Values estimated by a neural network.

When a dilute solid solution of gold in Mn [I-43m] is calculated with ML-DFT-r2SCAN, the heat of solution from its element is -0.39 eV.
When a dilute solid solution of indium in bcc Mo is calculated with ML-DFT-r2SCAN, the heat of solution from its element is 0.84 eV.